{"formula": "praseodymium niobate (010) grown on Cu2HgGeS4(110)", "xc": "ML-r2SCAN+rVV10 with HSE06 band edges", "remark": "4f levels left out", "CBO (PrNbO4 − Cu2HgGeS4) [eV]": 1.56}
{"formula": "hafnium pentatelluride (010) deposited on vanadium nitride (100), lattice match 2", "xc": "ML-r2SCAN+rVV10", "Φ(HfTe5) − Φ(VN) [eV]": 0.79}